compound & space group & functional & effective mass of electrons [mₑ] \\
\hline
GeSe3S & P21 & ML-r²SCAN+rVV10 & 0.68 \\